At the ML-HSEsol level, AgZnAlTe3 (Cm, #8) shows an E_form of -0.47 eV per atom.
At the ML-DFT-r2SCAN level, Ti3Mn3Ni4Pd2 (Im-3, #204) shows an E_form of -0.37 eV per atom.